Q: What does ML-r2SCAN meta-GGA give for MgSiO3 (Pnma)?
A: The electron effective mass is 0.42 mₑ.

Q: What does ML-r²SCAN+rVV10 give for NaCa2ScSe4 (P2/m)?
A: The electron effective mass is 0.57 mₑ.

Q: What does ML-r²SCAN+rVV10 give for Mn4Hg2Te3Se2S (P21)?
A: The electron effective mass is 0.35 mₑ.

Task: estimate the ML-r²SCAN+rVV10 result for MgBi3O4Cl3 (I4mm).
Answer: electron effective mass 0.33 mₑ

Task: estimate the ML-r2SCAN meta-GGA result for Ag2ZrF6 (P21/c).
Answer: electron effective mass 0.63 mₑ

Q: What does ML-r²SCAN+rVV10 give for K5Ba2Zn7NO7 (P1)?
A: The electron effective mass is 1.13 mₑ.

Task: estimate the ML-r2SCAN meta-GGA result for ZrTi2SnO8 (P21).
Answer: electron effective mass 2.54 mₑ

Task: estimate the ML-r2SCAN meta-GGA result for Sm6Te3WO18 (P21).
Answer: electron effective mass 3.0 mₑ

Q: What does ML-r2SCAN meta-GGA give for NaTeNbO6 (Imma)?
A: The electron effective mass is 0.89 mₑ.

Q: What does ML-r²SCAN+U give for MnCl2 (Pa-3)?
A: The electron effective mass is 2.69 mₑ.

Q: What does ML-r2SCAN meta-GGA give for ScSiTaO6 (P42nm)?
A: The electron effective mass is 1.45 mₑ.

Task: estimate the ML-r²SCAN+U result for TlFe7Mo12O48 (P1).
Answer: electron effective mass 16.4 mₑ

Task: estimate the ML-r2SCAN meta-GGA result for K2NaGaRh3F15 (P31m).
Answer: electron effective mass 8.8 mₑ

Q: What does ML-r2SCAN meta-GGA give for MgAl4ZnSe4S4 (C2/c)?
A: The electron effective mass is 0.35 mₑ.

Q: What does ML-r²SCAN+U give for NiFeSbO4 (P4122)?
A: The electron effective mass is 6.1 mₑ.

Q: What does ML-r2SCAN meta-GGA give for AgNbWO6 (P-31c)?
A: The electron effective mass is 1.94 mₑ.

Q: What does ML-r²SCAN+rVV10 give for CuTaAsS5 (P-1)?
A: The electron effective mass is 0.96 mₑ.

Task: estimate the ML-r2SCAN meta-GGA result for Zn3BeAl8O16 (P-4m2).
Answer: electron effective mass 0.42 mₑ

Q: What does ML-r2SCAN meta-GGA give for HfTaGeAuO8 (P1)?
A: The electron effective mass is 1.79 mₑ.

Q: What does ML-r2SCAN meta-GGA give for NdNb2O4 (C2/c)?
A: The electron effective mass is 2.8 mₑ.

Task: estimate the ML-HSE06 with spin-orbit coupling where it matters, over all directions result for Rb6Cd7Se7I12Br (C2/m).
Answer: electron effective mass 2.22 mₑ

Task: estimate the ML-r²SCAN+rVV10 result for Sm2Hg2W3O12(SO4) (P1).
Answer: electron effective mass 2.36 mₑ

Q: What does ML-r²SCAN+rVV10 give for C10H10ClNO3 (P21)?
A: The electron effective mass is 7.3 mₑ.

Q: What does ML-r2SCAN meta-GGA give for LaTa3O6 (P6322)?
A: The electron effective mass is 1.85 mₑ.